Estimates for ideal, clean interfaces

| Formula | Functional | Remark | Work of separation W_sep [J/m^2] |
|---|---|---|---|
| cubic TbMg(100)/cubic LuRh2(100) interface | ML-r2SCAN+rVV10 | - | 3.76 |
| Sr-terminated strontium hafnate (010) (orthorhombic perovskite structure) covered by cerium(111) | ML-r2SCAN+rVV10 | this method failed a lab check: a work of adhesion's change between two substrates | 1.32 |
| cubic TaIr3(111)/tetragonal SrCu2O2(100) interface | ML-r2SCAN+rVV10 | this method failed a lab check: work of separation | 2.23 |
| cubic gold(111)/rhombohedral copper gallium oxide (11-20) interface | ML-r2SCAN+rVV10 | this method failed a lab check: work of separation | 1.26 |
| monoclinic zirconium tritelluride (001)/cubic MgCu2(110) interface | ML-r2SCAN+rVV10 | - | 1.26 |
| cubic rubidium chloride (110)/rhombohedral sodium lutetium sulfide (10-14) interface | ML-r2SCAN+rVV10 | - | 0.41 |
| orthorhombic Ir3Si4(100)/cubic SrPd2(100) interface | ML-r2SCAN+rVV10 | - | 3.24 |
| orthorhombic SrGd2O4(001)/cubic potassium hexachlorostannate (110) interface | ML-r2SCAN+rVV10 | - | 0.61 |
| orthorhombic BiGaO3(001)/orthorhombic bismuth metasilicate (100) interface | ML-r2SCAN+rVV10 | - | 1.71 |
| cubic silver(100)/tetragonal SrGa4(103) interface | ML-r2SCAN+rVV10 | - | 1.62 |
| orthorhombic Ag2GeS3(110)/orthorhombic tin monosulfide (100) interface | ML-r2SCAN+rVV10 | - | 0.31 |
| cubic V3Ge(100)/cubic Na3OCl(100) interface | ML-r2SCAN+rVV10 | this method failed a lab check: work of separation | 1.87 |
| rhombohedral PdCoO2(01-12)/hexagonal Ti2InN(10-10) interface | ML-r2SCAN+rVV10 | - | 2.16 |
| cubic dititanium carbide (111)/hexagonal Pt2B(10-10) interface | ML-r2SCAN+rVV10 | - | 5.71 |
| cubic NbRh3(110)/tetragonal tin dioxide (110) interface | ML-r2SCAN+rVV10 | this method failed a lab check: work of separation | 2.1 |
| cubic terbium arsenide (100)/cubic molybdenum(110) interface | ML-r2SCAN+rVV10 | - | 2.6 |